Machine-learning estimates, not calculations

ML-predicted r2SCAN+rVV10 predicts that the As2Se3 (010) (P21/c)/BaF2 (110) (Fm-3m) interface has a W_sep of 0.3 J/m2.

ML-predicted r2SCAN+rVV10 predicts that Sc(0001) on Ni2B(112) (CuAl2 structure) (remark: this method has passed no lab check, and failed one on pairs that react) has a W_sep of 4.3 J/m2.

ML-predicted r2SCAN+rVV10 gives Fd-3m LuRh2(111) on Fm-3m Au(111) a W_sep of 3.3 J/m2.

ML-predicted r2SCAN+rVV10 gives the FeSe2 (010) (Pnnm)/MgCO3 (10-14) (R-3c) interface a W_sep of 0.5 J/m2.

ML-predicted r2SCAN+rVV10 predicts that the FeNi3 (110) (Pm-3m)/AgGaTe2 (110) (I-42d) interface (remark: this method failed a lab check: work of separation) has a W_sep of 2.3 J/m2.

ML-predicted r2SCAN+rVV10 predicts that the TiAlN2 (001) (P4/mmm) [rock salt (100)]/NdPt2 (111) (Fd-3m) interface has a W_sep of 2.3 J/m2.

ML-predicted r2SCAN+rVV10 predicts that P-421c Pd4Se(001) on Pbca HfO2(010) (remark: this method failed a lab check: work of separation) has a W_sep of 1.6 J/m2.

ML-predicted r2SCAN+rVV10 gives the SiTe2 (10-10) (P-3m1)/PdTe (0001) (P63/mmc) interface a W_sep of 1.3 J/m2.

ML-predicted r2SCAN+rVV10 gives I4/m Hf5Te4(100) on I4/mcm Nb5Ge3(101) a W_sep of 1.7 J/m2.

ML-predicted r2SCAN+rVV10 predicts that the Ti5Al2C3 (0001) (R-3m)/ZnS (100) (F-43m) interface (remark: this method failed a lab check: work of separation) has a W_sep of 3 J/m2.

ML-predicted r2SCAN+rVV10 predicts that the TaAs (001) (I41md)/TaRu (101) (P4/mmm) interface has a W_sep of 4.8 J/m2.

ML-predicted r2SCAN+rVV10 predicts that the Ni2B (101) (I4/mcm)/YSi2 (101) (I41/amd) interface has a W_sep of 3.8 J/m2.

ML-predicted r2SCAN+rVV10 predicts that the NaTmS2 (10-14) (R-3m)/Sc2Te3 (001) (Fddd) interface has a W_sep of 0.6 J/m2.

ML-predicted r2SCAN+rVV10 gives Sc (0001) on B-terminated MoB2 (0001) (remark: this method has passed no lab check, and failed one on pairs that react) a W_sep of 5.4 J/m2.

ML-predicted r2SCAN+rVV10 predicts that the MoSi2 (110) (I4/mmm)/TiO (20-1) (C2/m) interface has a W_sep of 2.7 J/m2.

ML-predicted r2SCAN+rVV10 predicts that the NbSb2 (10-1) (C2/m)/Hf (10-11) (P63/mmc) interface has a W_sep of 2.6 J/m2.